Surrogate-model predictions for real and hypothetical materials

monoclinic Y<sub>4</sub>PaNb<sub>3</sub>O<sub>16</sub> in P2<sub>1</sub> by ML-r²SCAN -> effective mass of electrons 8.8 m0
Rb2MgThTe4 in P2/m by ML-r2SCAN+rVV10 -> effective mass of electrons 0.70 m0
Cu(SbF6)F in Imma by ML-r²SCAN -> effective mass of electrons 11.3 m0
monoclinic Mg<sub>3</sub>Tl<sub>2</sub>Cl<sub>8</sub> in C2/m by ML-r2SCAN+rVV10 -> effective mass of electrons 1.01 m0
triclinic C<sub>9</sub>Ba<sub>10</sub>HoNO<sub>9</sub> in P-1 by ML-r2SCAN+rVV10 -> effective mass of electrons 1.45 m0
orthorhombic Cs<sub>2</sub>BaSO<sub>5</sub> in Immm by ML-r²SCAN -> effective mass of electrons 0.60 m0
monoclinic MnGe<sub>2</sub>Cl<sub>6</sub> in C2/m by ML-r2SCAN+U+rVV10 -> effective mass of electrons 0.69 m0
monoclinic HfThCdSnO<sub>7</sub> in C2/c by ML-r²SCAN -> effective mass of electrons 0.43 m0
orthorhombic NbW<sub>3</sub>O<sub>8</sub>F<sub>11</sub> in P2<sub>1</sub>2<sub>1</sub>2<sub>1</sub> by ML-r2SCAN+rVV10 -> effective mass of electrons 25.2 m0
monoclinic Y<sub>2</sub>BiGaTe<sub>6</sub> in P2<sub>1</sub>/m by ML-r2SCAN+rVV10 -> effective mass of electrons 0.51 m0
Na3Sn2US6 in C2/m by ML-r2SCAN+rVV10 -> effective mass of electrons 11.6 m0
cubic Ca<sub>4</sub>B<sub>6</sub>WO<sub>16</sub> in I-43m by ML-r²SCAN -> effective mass of electrons 5.8 m0
tetragonal Zn<sub>3</sub>Sb<sub>2</sub>As<sub>4</sub> in I4<sub>1</sub>22 by ML-r2SCAN+rVV10 -> effective mass of electrons 0.211 m0
tetragonal CuNbPtS<sub>4</sub> in I-4 by ML-r²SCAN -> effective mass of electrons 1.02 m0
orthorhombic NiIn<sub>3</sub>GeN<sub>5</sub> in C222<sub>1</sub>, carriers: electrons by ML-HSE06 with spin-orbit coupling where it matters, over all directions -> effective mass of electrons 0.169 m0
trigonal Cs<sub>9</sub>Ac<sub>3</sub>Ga<sub>2</sub>Bi<sub>4</sub>O<sub>18</sub> in P-3m1 by ML-r2SCAN+rVV10 -> effective mass of electrons 1.22 m0
monoclinic In<sub>6</sub>Sn<sub>2</sub>CS<sub>13</sub> in P2<sub>1</sub>/c by ML-r²SCAN -> effective mass of electrons 0.43 m0
Sn5O6 in P21/c by ML-r2SCAN+rVV10 -> effective mass of electrons 0.55 m0
monoclinic LiBaIrF<sub>6</sub> in P2<sub>1</sub> by ML-r²SCAN -> effective mass of electrons 7.9 m0
monoclinic K<sub>2</sub>(OH)Br in P2<sub>1</sub>/m by ML-r²SCAN -> effective mass of electrons 0.44 m0
Cu2BeGeTeS3 in Cm by ML-HSE06 with spin–orbit coupling -> effective mass of electrons 0.38 m0
monoclinic Cs<sub>2</sub>PuTi<sub>11</sub>IrO<sub>27</sub> in C2 by ML-r2SCAN+U -> effective mass of electrons 26.3 m0
C34H28Cu4 in P-42m by ML-r2SCAN+rVV10 -> effective mass of electrons 2.38 m0
monoclinic Bi<sub>2</sub>Ga<sub>4</sub>O<sub>9</sub> in P2<sub>1</sub>/m by ML-r2SCAN, over all directions -> effective mass of electrons 0.70 m0
triclinic SrCa<sub>3</sub>Ga<sub>3</sub>N<sub>5</sub>Cl<sub>2</sub> in P1 by ML-r²SCAN -> effective mass of electrons 0.34 m0
triclinic SrInSe<sub>2</sub> in P1 by ML-r2SCAN+rVV10 -> effective mass of electrons 0.47 m0
orthorhombic Ge<sub>2</sub>O<sub>3</sub>(SO<sub>4</sub>) in Pmn2<sub>1</sub> by ML-r2SCAN+rVV10 -> effective mass of electrons 0.60 m0
monoclinic RbZrMn<sub>3</sub>O<sub>8</sub> in C2/m by ML-r2SCAN+U -> effective mass of electrons 3.1 m0
trigonal CsLaGeF<sub>6</sub> in P-31c by ML-r2SCAN+U -> effective mass of electrons 3.7 m0
orthorhombic H<sub>2</sub>SeO<sub>4</sub> in P2<sub>1</sub>2<sub>1</sub>2<sub>1</sub> by ML-r2SCAN+rVV10 -> effective mass of electrons 0.65 m0
LaMnInS3 in P2_1/m by ML-r2SCAN+rVV10 -> effective mass of electrons 2.52 m0
orthorhombic KAgNpTe<sub>3</sub> in Cmcm by ML-r2SCAN+rVV10 -> effective mass of electrons 4.3 m0